A fitted model's guesses for known or invented materials (not first-principles results)

| Formula | Method | Interface dipole Δ [eV] |
|---|---|---|
| P4/nmm ThOS(001) on F-43m GaN(110) | ML-r2SCAN+rVV10 | 0.08 |
| La₂O₃(0001) (P3̄m1)/InGaP₂(001) (P4̄m2) [zincblende (100)] stack | ML-r2SCAN+rVV10 | -1.19 |
| Nb(111) (Im3̄m)/CuAlO₂(011̄2) (R3̄m) stack | ML-r2SCAN+rVV10 | 0.10 |
| Sr₂GeSe₄(100) (Ama2)/AlInP₂(112) (P4̄m2) [zincblende (110)] stack | ML-r2SCAN+rVV10 | -1.48 |
| MoSe₂(0001) (P6₃/mmc)/Zn₂PN₃(100) (Cmc2₁) stack, coincidence cell 2 | ML-r2SCAN+rVV10 | -0.37 |
| Pnnm RuSb2(110) on R-3 In6WO12(0001) | ML-r2SCAN+rVV10 | -0.09 |
| Pbam PbZrO3(001) on I-42d CuGaTe2(110) | ML-r2SCAN+rVV10 | -1.18 |
| Pm-3m KMgF3(100) on R-3m RbNdS2(10-11) | ML-r2SCAN+rVV10 | 0.75 |